Machine-learning estimates, not calculations

Crystal  Functional  Remark  Result
Fm-3m HoS(100) grown on Pm-3m TmMg(100)  ML-predicted r²SCAN+rVV10  -  work of separation (WoS) 1.94 J/m^2
Al(001) deposited on La2SiO5(100)  ML-predicted r²SCAN+rVV10  this method failed a lab check: a work of adhesion's change between two substrates  interfacial cleavage energy 0.92 J/m^2
P6_3/mmc Mg(0001) grown on Pnma Ru2Si(100)  ML-predicted r²SCAN+rVV10  -  work of separation (WoS) 3.38 J/m^2
Ba(110) on Ta2C(0001) (anti-CdI2 structure)  ML-predicted r²SCAN+rVV10  this method has passed no lab check, and failed one on pairs that react  interfacial cleavage energy 1.88 J/m^2